Estimated by a model fitted to DFT

wurtzite GaN (P63mc), Sn on Ga's site next to interstitial N; ML-predicted HSE06; binding energy (positive if they attract) (between neutral defects) 1.28 eV
monoclinic HfO2 (P21/c), Mn-on-Hf substitution next to one C atom in place of a host O atom; ML-estimated HSE06 (remark: shallow levels aren't counted); transition level above valence band (+1/-1) 3.56 eV
Hf0.5Zr0.5O2 in hafnia's polar orthorhombic form, with Hf and Zr in alternate (001) planes, Mg_Hf-Zr_i complex; surrogate HSE06; binding energy for all-neutral constituents 8.15 eV
alpha-quartz SiO2 (P3221), O at an interstitial site immediately neighbouring Al at a site normally held by Si; ML-predicted HSE06; binding energy when E_F lies at the conduction band's bottom -1.47 eV